Estimated by a model fitted to DFT

Task: estimate the ML-predicted r²SCAN+rVV10 result for the Y (0001)/rutile-type SiO2 (100) interface (remark: this method failed a lab check: a work of adhesion's change between two substrates).
Answer: work of separation 1.8 J/m²

Task: estimate the ML-predicted r²SCAN+rVV10 result for a film of ScPt3 (110) (Pm-3m) on TiH2 (101) (I4/mmm).
Answer: work of separation 3.5 J/m²

Task: estimate the ML-predicted r²SCAN+rVV10 result for a film of LuNiSb (100) (F-43m) on Ca2AsI (10-14) (R-3m).
Answer: work of separation 1.5 J/m²

Task: estimate the ML-predicted r²SCAN+rVV10 result for Zr(0001) on V-ended V2AlC(0001) (211 MAX structure) (remark: this method has passed no lab check, and failed one on pairs that react).
Answer: work of separation 4.4 J/m²

Q: What does ML-predicted r²SCAN+rVV10 give for a film of Rh2P (110) (Fm-3m) on Ir (100) (Fm-3m)?
A: The work of separation is 4.6 J/m².

Q: What does ML-predicted r²SCAN+rVV10 give for a film of Nb (111) (Im-3m) on FeSn (10-10) (P6/mmm)?
A: The work of separation is 3.2 J/m².

Task: estimate the ML-predicted r²SCAN+rVV10 result for I41md NbAs(001) on R-3m BaTiF6(10-10) (remark: this method failed a lab check: work of separation).
Answer: work of separation 0.9 J/m²

Task: estimate the ML-predicted r²SCAN+rVV10 result for P4/mbm Nb3Si2(100) on Pnma TiSi(001).
Answer: work of separation 5.2 J/m²

Q: What does ML-predicted r²SCAN+rVV10 give for I41md TaP(101) on Fm-3m Ni(111)?
A: The work of separation is 4 J/m².

Q: What does ML-predicted r²SCAN+rVV10 give for a film of PtGe (001) (Pnma) on NbFeSb (100) (F-43m) (remark: this method failed a lab check: work of separation)?
A: The work of separation is 2.6 J/m².

Q: What does ML-predicted r²SCAN+rVV10 give for a film of BaSe3 (100) (P-421m) on Bi2Se3 (0001) (R-3m)?
A: The work of separation is 0.3 J/m².

Task: estimate the ML-predicted r²SCAN+rVV10 result for the Na (110)/Ti2N (110) interface (remark: this method has passed no lab check, and failed one on pairs that react).
Answer: work of separation 1.2 J/m²

Task: estimate the ML-predicted r²SCAN+rVV10 result for P63/mmc Hf3Al3C5(0001) on Pm-3m YbHg(111).
Answer: work of separation 2.3 J/m²

Task: estimate the ML-predicted r²SCAN+rVV10 result for a film of MoB (001) (I41/amd) on Zn3Mo2O9 (101) (P21/m) (remark: this method failed a lab check: work of separation).
Answer: work of separation 1.1 J/m²

Task: estimate the ML-predicted r²SCAN+rVV10 result for Fm-3m LaH2(111) on P63/mmc Os(0001).
Answer: work of separation 3 J/m²